compound	symmetry	system	method	valence band maximum below the vacuum level [eV]
(100) GeSi3C4 surface	I-42m	-	ML-DFT-r2SCAN	5.5
Ca2MgMoO6 (calcium magnesium molybdenum oxide)	P2_1/c	(110) facet	ML-DFT-PBEsol	5.6
(100) CaSn3(P2O7)2 surface	P2_1/c	-	ML-DFT-r2SCAN	6.0
Na2CaI4 (sodium calcium iodide)	Cmmm	(110) facet	ML-r²SCAN+rVV10	6.2
K4Zn7Sn6Sb10 (potassium zinc tin antimonide)	R3c	(11-20) facet	ML-DFT-r2SCAN	4.0
LiCoF4	I41/a	(112) surface	ML-DFT-r2SCAN	8.5
(11-1) Ge2MoO5 surface	C2/m	-	ML-r²SCAN+rVV10	6.1
Li16BeCl18 (lithium beryllium chloride)	C222	(011) facet	ML-DFT-r2SCAN	7.3